Estimated by a model fitted to DFT

compound & theory & remark & ideal work of separation [J/m²] \\
\hline
Ir(100) [Fm-3m]/ScPd$_{3}$(100) [Pm-3m] interface & ML-predicted r2SCAN+rVV10 & - & 5.67 \\
Fm-3m NbC(100) on I-4 Ni3P(100) & ML-predicted r2SCAN+rVV10 & - & 2.83 \\
Bi$_{2}$O$_{2}$Te(103) [I4/mmm]/TlBiS$_{2}$(10-14) [R-3m] interface & ML-predicted r2SCAN+rVV10 & - & 0.74 \\
V$_{3}$B$_{2}$(100) [P4/mbm]/RuO$_{2}$(101) [P4$_{2}$/mnm] interface & ML-predicted r2SCAN+rVV10 & - & 4.67 \\
NbRu(101) [P4/mmm]/AlN(11-20) [P6$_{3}$mc] interface & ML-predicted r2SCAN+rVV10 & this method failed a lab check: work of separation & 2.92 \\
ZrO$_{2}$(101) (tetragonal zirconia type)–Al$_{3}$Sc(111) interface & ML-predicted r2SCAN+rVV10 & this method failed a lab check: a work of adhesion's change between two substrates & 1.22 \\
YZn(110) [Pm-3m]/ZnO$_{2}$H$_{2}$(001) [P2$_{1}$2$_{1}$2$_{1}$] interface & ML-predicted r2SCAN+rVV10 & this method failed a lab check: work of separation & 2.16 \\
Si(110) [Fd-3m]/RbIO$_{3}$(11-20) [R3m] interface & ML-predicted r2SCAN+rVV10 & - & 2.17 \\
orthorhombic perovskite-type NaTaO$_{3}$(120)–K(110) interface & ML-predicted r2SCAN+rVV10 & this method failed a lab check: a work of adhesion's change between two substrates & 0.78 \\
Pm-3m HoRh(110) on P63/mmc Re(0001) & ML-predicted r2SCAN+rVV10 & - & 3.74 \\
F-43m HoAuSn(110) on I-42d CuGaSe2(110) & ML-predicted r2SCAN+rVV10 & - & 1.31 \\
Cccm SrGa2Te4(010) on P-6m2 GaSe(0001) & ML-predicted r2SCAN+rVV10 & - & 0.29 \\
ThTe(111) [Pm-3m]/ZnO$_{2}$H$_{2}$(010) [P2$_{1}$2$_{1}$2$_{1}$] interface & ML-predicted r2SCAN+rVV10 & this method failed a lab check: work of separation & 2.23 \\
MgF$_{2}$(101) [P4$_{2}$/mnm]/NdGaO$_{3}$(110) [Pnma] interface & ML-predicted r2SCAN+rVV10 & - & 1.42 \\
P63/mmc Tc(0001) on R-3 BaSnF6(11-20) & ML-predicted r2SCAN+rVV10 & this method failed a lab check: work of separation & 0.67 \\
rock salt-type NaF(110)–Pb(001) interface & ML-predicted r2SCAN+rVV10 & this method failed a lab check: a work of adhesion's change between two substrates & 0.31 \\
P21/c MoO2(10-1) on Immm RbO(011) & ML-predicted r2SCAN+rVV10 & this method failed a lab check: work of separation & 0.65 \\
Ti$_{2}$AlC(0001) [P6$_{3}$/mmc]/Ti$_{3}$O(10-11) [P-31c] interface & ML-predicted r2SCAN+rVV10 & - & 3.66 \\
Ru$_{2}$B$_{3}$(10-10) [P6$_{3}$/mmc]/Ni(110) [Fm-3m] interface & ML-predicted r2SCAN+rVV10 & - & 4.15 \\
P63/mmc NbSe2(0001) on Cmcm Pd3Te2(110) & ML-predicted r2SCAN+rVV10 & - & 0.69 \\
Ca-terminated orthorhombic perovskite-type CaSnO$_{3}$(010)–Pd(111) interface & ML-predicted r2SCAN+rVV10 & this method failed a lab check: a work of adhesion's change between two substrates & 1.18 \\
TiSi$_{2}$(010) [Cmcm]/CaS(100) [Fm-3m] interface & ML-predicted r2SCAN+rVV10 & this method failed a lab check: work of separation & 0.89 \\
ScNi$_{2}$(100) [Fd-3m]/Ta$_{2}$Se(001) [P4/nmm] interface & ML-predicted r2SCAN+rVV10 & - & 1.69 \\
PdSb$_{2}$(110) [Pa-3]/CuS(0001) [P6$_{3}$/mmc] interface & ML-predicted r2SCAN+rVV10 & - & 1.2 \\